Machine-learning estimates (not calculations):

According to ML-r²SCAN+rVV10, amorphous Co61B39 oxide (remark: a learned potential made the glass) has a formation energy of -1.98 eV/atom. At the ML-r²SCAN+rVV10 level, melt-quenched amorphous (Bi2O3)0.407(B2O3)0.22(SrO)0.374 (remark: a learned potential made the glass) shows a formation energy of -2.04 eV/atom. At the ML-r2SCAN level, amorphous Ni64Y18Co18 (remark: a learned potential made the glass) shows a formation energy of -0.10 eV/atom. According to ML-r2SCAN, a-Fe50Al32B18 (remark: a learned potential made the glass) has a formation energy of -0.06 eV/atom. According to ML-r²SCAN+rVV10, melt-quenched amorphous (SiO2)0.701(Al2O3)0.26(B2O3)0.039 (remark: a learned potential made the glass) has a formation energy of -3.00 eV/atom. At the ML-r²SCAN+rVV10 level, melt-quenched amorphous W10Nb9B72H9 (mass density 2.865 g cm⁻³) (remark: a learned potential made the glass) shows a formation energy of 0.18 eV/atom. According to ML-r²SCAN+rVV10, melt-quenched amorphous Ge18Sb24Te58 (remark: a learned potential made the glass) has a formation energy of 0.03 eV/atom. At the ML-r²SCAN+rVV10 level, amorphous Zr50Hf30La20 oxynitride with 43% N (remark: a learned potential made the glass) shows a formation energy of -2.80 eV/atom. At the ML-r²SCAN+rVV10 level, amorphous As56Se44 (remark: a learned potential made the glass) shows a formation energy of 0.01 eV/atom. According to ML-r²SCAN+rVV10, amorphous W95Ge5 oxide (remark: a learned potential made the glass) has a formation energy of -2.19 eV/atom. According to ML-r²SCAN+rVV10, melt-quenched amorphous Ga8Ge11Si40Se41 (remark: a learned potential made the glass) has a formation energy of -0.17 eV/atom. At the ML-r²SCAN+rVV10 level, amorphous Sb25Ge8Se64Te3 (remark: a learned potential made the glass) shows a formation energy of -0.14 eV/atom. At the ML-r²SCAN+rVV10 level, amorphous W48H27N25 at 2.284 g/cm³ (remark: a learned potential made the glass) shows a formation energy of 0.05 eV/atom. At the ML-r²SCAN+rVV10 level, melt-quenched amorphous Si79C13H8 (at.%, mass density 2.420 g cm⁻³) (remark: a learned potential made the glass) shows a formation energy of 0.25 eV/atom. According to ML-r2SCAN, a-Zr56Hf44 (remark: a learned potential made the glass) has a formation energy of 0.11 eV/atom. According to ML-r²SCAN+rVV10, melt-quenched amorphous (TiO2)0.844(Nb2O5)0.121(La2O3)0.035 (remark: a learned potential made the glass) has a formation energy of -3.24 eV/atom. At the ML-r²SCAN+rVV10 level, melt-quenched amorphous (SiO2)0.495(HfO2)0.453(Al2O3)0.053 (remark: a learned potential made the glass) shows a formation energy of -3.27 eV/atom. According to ML-r²SCAN+rVV10, melt-quenched amorphous Hf0.72Si0.2Al0.08O0.784N0.784 (remark: a learned potential made the glass) has a formation energy of -2.51 eV/atom. According to ML-r²SCAN+rVV10, amorphous Co88Si6Al6 oxide (remark: a learned potential made the glass) has a formation energy of -1.78 eV/atom. At the ML-r²SCAN+rVV10 level, melt-quenched amorphous (Ta2O5)0.399(SiO2)0.601 (remark: a learned potential made the glass) shows a formation energy of -2.99 eV/atom. According to ML-r2SCAN, a-Al51W49 (remark: a learned potential made the glass) has a formation energy of 0.13 eV/atom. According to ML-r²SCAN+rVV10, melt-quenched amorphous Ge42As6Te27S25 (remark: a learned potential made the glass) has a formation energy of -0.04 eV/atom. According to ML-r²SCAN+rVV10, amorphous Zn38Ti25Nb23Al14 oxide (remark: a learned potential made the glass) has a formation energy of -2.66 eV/atom. At the ML-r²SCAN+rVV10 level, amorphous Ti78Sr22 oxide (remark: a learned potential made the glass) shows a formation energy of -3.37 eV/atom.